Estimates, from a fitted model

For each compound: ML-estimated formation enthalpy [eV/atom]; ML-estimated Debye characteristic temperature [K]
CdSbSe2Cl: -0.63 180
Na2TcF6: -2.74 320
NaTe2ClO8: -0.93 260
Ag2PdF4: -1.32 180
RbNaO: -1.31 260
NbK: 0.30 150
Ce5Ir3: -0.72 150
Nb3C: -0.41 410